ML estimates for materials that may not exist

ML-DFT-r2SCAN run on Gd3ReO7 [Cmcm] finished: elastic constant (C12) = 98 GPa
ML-DFT-r2SCAN run on Co₂W₂O₅Br₂ [P3m1, no. 156], calculated at 300 K finished: lattice thermal conductivity = 10.8 W/(m K)